These calculated values have been blurred a little, so none is exact.

In this work, the electron barrier from the first layer into the second for AlAs0.25Sb0.75/Al0.5625Ga0.4375Sb on GaSb(001) at the approximate HSE06 + SOC level is 0.0 eV.
If you need the upper bound on the migration barrier (in all three dimensions) for Hf hopping between interstitial positions in rutile titanium(IV) oxide (P4_2/mnm, q=+4) (remark: In r2SCAN a form with the displaced host atom further from the guest, or the host further rearranged, lies up to 0.6 eV below the lowest compact form), approximate r²SCAN gives about 1.21 eV.
We report the approximate r²SCAN vacancy formation energy for V_Ta-mediated Zn_Ta diffusion in bcc elemental tantalum (Im-3m) as 2.7 eV.
For reference, the approximate r2SCAN+rVV10 with HSE06 band edges electron barrier from the lower sheet into the upper for a vertical PbBi2Te4/MoTe2 heterostructure of monolayers (remark: unreliable, as it has next to no gap) is about -0.86 eV.
With exchange and correlation described by approximate HSE06, the binding energy (positive if they attract) (between neutral defects) for a Si–Sn defect pair (Si_In–Sn_In) in bixbyite diindium trioxide is 0.52 eV.
According to approximate r2SCAN+rVV10 with HSE06 band edges, the electron barrier from the lower sheet into the upper for MoTeSe on Mo0.25W0.75Se2 equals about -0.6 eV.
